# Output of a DFT surrogate for known or invented materials (not calculations)

| compound | functional | remark | predicted optical band gap (Tauc) [eV] |
|---|---|---|---|
| a-Te₀.₃₈La₀.₃₆Si₀.₂₆O₁.₈₂ | ML-r2SCAN with HSE06's shift | a learned potential made the glass; this method failed a lab check | 4.05 |
| a-As₅₆Sn₈Te₃₆ | ML-r2SCAN with HSE06's shift | a learned potential made the glass; this method failed a lab check | 0.50 |
| amorphous Al63Si37 oxynitride with 20% N | ML-r2SCAN with HSE06's shift | a learned potential made the glass; this method failed a lab check | 5.45 |
| amorphous Ni64Hf36 oxynitride with 31% N | ML-r2SCAN with HSE06's shift | a learned potential made the glass; this method failed a lab check | 3.26 |
| a-Hf₄₃Sb₁₈Te₃₉ | ML-r2SCAN with HSE06's shift | a learned potential made the glass; this method failed a lab check | 1.73 |
| a-Si₀.₅₆B₀.₃₁Al₀.₁₃OxNy (N/(N+O) = 0.16) | ML-r2SCAN with HSE06's shift | a learned potential made the glass; this method failed a lab check | 6.04 |
| a-Ba₀.₆Zn₀.₃₁P₀.₀₉O₁.₁₃₅ | ML-r2SCAN with HSE06's shift | a learned potential made the glass; this method failed a lab check | 3.69 |
| a-As₅₂S₁₇Se₃₁ | ML-r2SCAN with HSE06's shift | a learned potential made the glass; this method failed a lab check | 1.51 |
| a-Si₀.₅Na₀.₃₉Mg₀.₁₁O₁.₃₀₅ | ML-r2SCAN with HSE06's shift | a learned potential made the glass; this method failed a lab check | 5.52 |
| amorphous Zr87Sc13 oxide | ML-r2SCAN with HSE06's shift | a learned potential made the glass; this method failed a lab check | 5.10 |
| a-Ge₃₂Sb₉Si₆Te₅₃ | ML-r2SCAN with HSE06's shift | a learned potential made the glass; this method failed a lab check | 0.54 |
| a-Al₀.₉₆Hf₀.₀₄O₁.₅₂ | ML-r2SCAN with HSE06's shift | a learned potential made the glass; this method failed a lab check | 5.77 |
| a-Hf₀.₉₆Mg₀.₀₄O₁.₉₆ | ML-r2SCAN with HSE06's shift | a learned potential made the glass; this method failed a lab check | 5.48 |
| amorphous Si71Ca25P4 oxide | ML-r2SCAN with HSE06's shift | a learned potential made the glass; this method failed a lab check | 6.81 |
| a-W₀.₆₃Al₀.₂₄Ta₀.₁₃O₂.₅₇₅ | ML-r2SCAN with HSE06's shift | a learned potential made the glass; this method failed a lab check | 4.20 |
| amorphous Ge44S28Te28 | ML-r2SCAN with HSE06's shift | a learned potential made the glass; this method failed a lab check | 0.68 |
| a-Ga₁₃Ge₁₂S₅₆Te₁₉ | ML-r2SCAN with HSE06's shift | a learned potential made the glass; this method failed a lab check | 1.18 |
| a-Ba₂Hf₉₁Se₇ | ML-r2SCAN with HSE06's shift | a learned potential made the glass; this method failed a lab check | 2.59 |
| a-Ge₂₃Pb₁₆Se₆₁ | ML-r2SCAN with HSE06's shift | a learned potential made the glass; this method failed a lab check | 1.51 |
| amorphous Ta52Sr25Ga23 oxide | ML-r2SCAN with HSE06's shift | a learned potential made the glass; this method failed a lab check | 4.98 |
| a-Si₀.₉Mg₀.₁OxNy (N/(N+O) = 0.46) | ML-r2SCAN with HSE06's shift | a learned potential made the glass; this method failed a lab check | 5.21 |
| a-Y₀.₈Zr₀.₁₂Si₀.₀₈O₁.₆ | ML-r2SCAN with HSE06's shift | a learned potential made the glass; this method failed a lab check | 5.37 |
| amorphous Sb22Ga78 | ML-r2SCAN with HSE06's shift | a learned potential made the glass; this method failed a lab check | 0.61 |
| a-Hf₀.₇₇Si₀.₁₃Ba₀.₁O₁.₉ | ML-r2SCAN with HSE06's shift | a learned potential made the glass; this method failed a lab check | 5.64 |
| amorphous As27Sb27Se46 | ML-r2SCAN with HSE06's shift | a learned potential made the glass; this method failed a lab check | 1.12 |
| amorphous Sb oxynitride with 33% N | ML-r2SCAN with HSE06's shift | a learned potential made the glass; this method failed a lab check | 2.73 |
| a-Hf₀.₆₅Ta₀.₃₂Zr₀.₀₃O₂.₁₆ | ML-r2SCAN with HSE06's shift | a learned potential made the glass; this method failed a lab check | 4.92 |
| a-Mg₀.₆₆P₀.₂₁Al₀.₁₃O₁.₃₈ | ML-r2SCAN with HSE06's shift | a learned potential made the glass; this method failed a lab check | 5.45 |
| a-Ti₀.₄₆La₀.₂₃Zr₀.₁₉Si₀.₁₂O₁.₈₈₅ | ML-r2SCAN with HSE06's shift | a learned potential made the glass; this method failed a lab check | 4.39 |
| a-Ge₄₀Sb₁₅Se₃Te₄₂ | ML-r2SCAN with HSE06's shift | a learned potential made the glass; this method failed a lab check | 0.38 |
| a-As₂₆Ge₂₆Sb₂₉Zr₁₉ | ML-r2SCAN with HSE06's shift | a learned potential made the glass; this method failed a lab check | 0.96 |
| a-Al₀.₉₂Mg₀.₀₈O₁.₄₆ | ML-r2SCAN with HSE06's shift | a learned potential made the glass; this method failed a lab check | 5.40 |